According to ML-r²SCAN+rVV10 with HSE06 band edges, K_Ba in BaPbS4 (#128) (remark: further charges may be stable) has a transition level above valence band (0/-1) of 0.16 eV.
At the ML-r²SCAN with HSE06 band edges level, O_S in olivine-type Ca2SiS4 (remark: further charges may be stable) shows a transition level above valence band (0/-1) of 4.17 eV.
At the ML-r²SCAN+rVV10 with HSE06 band edges level, Al on Ge's site in Cu2HgGeTe2S2 (C2) (remark: further charges may be stable) shows a transition level above valence band (0/-1) of 0.02 eV.
At the ML-HSE06 level, V_O in C10H12CuN8O (#2) (remark: further charges may be stable) shows a transition level above valence band (0/-1) of 3.09 eV.